Surrogate-model predictions

monoclinic HfO2, N on O's site next to a vacancy of O; estimated HSE06 (remark: shallow levels aren't counted); location of ε(-1/-2) above the valence band edge 5.57 eV
Hf0.5Zr0.5O2 in hafnia's polar orthorhombic form, with Hf and Zr in alternate (001) planes, 1NN complex of the Si_Hf substitutional defect with an extra Cu atom between lattice sites; ML-predicted HSE06 (remark: shallow levels aren't counted); thermodynamic +2/+1 level above the valence band 2.5 eV